Rough figures, taken from calculations and perturbed at random

crystal & case & theory & defect-pair binding energy for F_N(+2) + Ge_Ga(+1) → F_N–Ge_Ga(+3) [eV] \\
\hline
wurtzite GaN & one Ge atom in place of a host Ga atom directly beside the F-on-N substitution & approximate HSE06 & -1.74 \\